Machine-learning estimates for real and hypothetical materials (not simulated directly).

When the (110) surface of AcCl3 [Cmcm] is calculated with ML-r2SCAN meta-GGA, the ionization energy is 8.01 eV.

We ran ML-HSE06 + spin-orbit coupling on the CdSe/In0.25Al0.0625Ga0.6875As0.75Sb0.25 interface (substrate: InP(001)) (remark: this method failed a lab check) and found that its valence band step from In0.25Al0.0625Ga0.6875As0.75Sb0.25 to CdSe is -0.97 eV.